Machine-learning estimates, not calculations

[ML-HSE06] ZrO2 (P2_1/c), interstitial vanadium diffusion, monoclinic, q = +4: migration barrier = 2.15 eV